Predictions of a model fitted to DFT:

ML-r2SCAN+rVV10 gives Fd-3m LaRu2(100) on Fm-3m Au(111), fit 2 (remark: this method failed a lab check) a work of separation of 2.94 J/m2.

ML-r2SCAN+rVV10 predicts that MnAuS2 (Ibam, no. 72) has a plasma energy of 0.84 eV.

ML-r2SCAN+rVV10 with HSE06 band edges predicts that La(111) on Al2O3(0001) (corundum structure) has an electron barrier height of 3.51 eV.

ML-HSE06+SOC gives InAs0.1875P0.4375Sb0.375/In0.375Al0.125Ga0.5As on GaSb(001) (remark: this method failed a lab check) an E_c(In0.375Al0.125Ga0.5As) - E_c(InAs0.1875P0.4375Sb0.375) of -0.12 eV.